Output of a DFT surrogate for real and hypothetical materials

When Nb$_{5}$Y$_{2}$Zn$_{6}$ (R$\bar{3}$m, rhombohedral) is calculated with ML-r²SCAN, the minimum plasma energy ħω_p is 2.14 eV.

When Te$_{5}$V$_{2}$ (C2/c, monoclinic) is calculated with ML-r²SCAN, the minimum plasma energy ħω_p is 0.99 eV.

When Al$_{4}$Cu (I4$_{1}$/a, tetragonal) is calculated with ML-r²SCAN+rVV10, the minimum plasma energy ħω_p is 8.10 eV.

When Ca$_{4}$Sb$_{3}$Sn (P3m1, trigonal) is calculated with ML-r²SCAN, the minimum plasma energy ħω_p is 0.97 eV.

When Cd$_{2}$NdPbRbSr (P4/nmm, tetragonal) is calculated with ML-r²SCAN, the minimum plasma energy ħω_p is 0.87 eV.

We ran ML-r²SCAN on Ge$_{4}$Ho$_{3}$La$_{3}$Ti$_{7}$ (P$\bar{6}$2m, hexagonal) and found that its minimum plasma energy ħω_p is 1.15 eV.

When Ga$_{5}$HfV (P4/mmm, tetragonal) is calculated with ML-r²SCAN, the minimum plasma energy ħω_p is 3.49 eV.

We ran ML-r²SCAN on InRhRu$_{2}$Sc$_{4}$ (R$\bar{3}$m, rhombohedral) and found that its minimum plasma energy ħω_p is 3.58 eV.

We ran ML-r²SCAN on Ag2Cu (Cmcm) and found that its minimum plasma energy ħω_p is 7.89 eV.

When Fe$_{3}$Ho$_{2}$Pt$_{27}$Ti$_{6}$ (Ibam, orthorhombic) is calculated with ML-r²SCAN, the minimum plasma energy ħω_p is 1.70 eV.

We ran ML-r²SCAN on As$_{4}$CoInNi$_{3}$Y (P$\bar{4}$m2, tetragonal) and found that its minimum plasma energy ħω_p is 2.58 eV.

We ran ML-r²SCAN on Ca3V30ZnNi2 (Cmmm) and found that its minimum plasma energy ħω_p is 1.56 eV.

We ran ML-r²SCAN on Ir$_{2}$Pt$_{3}$ (R$\bar{3}$m, rhombohedral) and found that its minimum plasma energy ħω_p is 6.26 eV.

We ran ML-r²SCAN on Ba$_{2}$Ga$_{4}$Pd$_{3}$Pt (P$\bar{4}$m2, tetragonal) and found that its minimum plasma energy ħω_p is 2.83 eV.

We ran ML-r²SCAN on CaRh$_{2}$V (P4/mmm, tetragonal) and found that its minimum plasma energy ħω_p is 3.05 eV.

We ran ML-r²SCAN on B$_{2}$Co$_{12}$Cu$_{3}$Mg$_{2}$SbTi$_{20}$ (I4/mmm, tetragonal) and found that its minimum plasma energy ħω_p is 1.31 eV.

When CaCeS$_{2}$ (P4/mmm, tetragonal) is calculated with ML-r²SCAN, the minimum plasma energy ħω_p is 2.98 eV.

When GaMo$_{2}$Ni$_{3}$ (P6$_{3}$/mmc, hexagonal) is calculated with ML-r²SCAN, the minimum plasma energy ħω_p is 2.82 eV.

We ran ML-r²SCAN on Al$_{4}$CaLaNi$_{2}$ (Pmm2, orthorhombic) and found that its minimum plasma energy ħω_p is 3.01 eV.

When Ga24Si7Rh3 (Immm) is calculated with ML-r²SCAN, the minimum plasma energy ħω_p is 2.58 eV.

We ran ML-r²SCAN on CaLa2Sm2Y (Cmm2) and found that its minimum plasma energy ħω_p is 1.88 eV.

When Fe$_{5}$Ge$_{6}$Ir$_{17}$ (P4/nmm, tetragonal) is calculated with ML-r²SCAN, the minimum plasma energy ħω_p is 1.53 eV.

We ran ML-r²SCAN on Al$_{3}$Sc$_{2}$Zn$_{3}$ (Pm, monoclinic) and found that its minimum plasma energy ħω_p is 4.51 eV.

We ran ML-r²SCAN on ordered TiPtIn$_{0.5}$Al$_{0.5}$ (P$\bar{6}$m2, hexagonal) and found that its minimum plasma energy ħω_p is 2.61 eV.

When Ge$_{16}$Pd$_{5}$S$_{3}$Se$_{17}$ (C2/m, monoclinic) is calculated with ML-r²SCAN, the minimum plasma energy ħω_p is 0.69 eV.

When IrNbSi$_{3}$Ta$_{4}$W$_{4}$ (P$\bar{3}$m1, trigonal) is calculated with ML-r²SCAN, the minimum plasma energy ħω_p is 3.17 eV.

We ran ML-r²SCAN on Ca$_{2}$Mg$_{4}$Pd$_{3}$Pt (P$\bar{4}$m2, tetragonal) and found that its minimum plasma energy ħω_p is 4.28 eV.

We ran ML-r²SCAN on GaIr$_{2}$Y$_{8}$ (P3m1, trigonal) and found that its minimum plasma energy ħω_p is 1.42 eV.

When Al$_{2}$Y$_{9}$Zr (P4/mmm, tetragonal) is calculated with ML-r²SCAN, the minimum plasma energy ħω_p is 1.40 eV.

When AlAuSr$_{4}$ (P4/mmm, tetragonal) is calculated with ML-r²SCAN, the minimum plasma energy ħω_p is 2.22 eV.

We ran ML-r²SCAN on CuGeS$_{3}$Te$_{3}$Y$_{6}$ (C2/m, monoclinic) and found that its minimum plasma energy ħω_p is 1.73 eV.

When CaGa$_{4}$Ge$_{3}$Y$_{4}$Zn (P$\bar{6}$2m, hexagonal) is calculated with ML-r²SCAN, the minimum plasma energy ħω_p is 2.26 eV.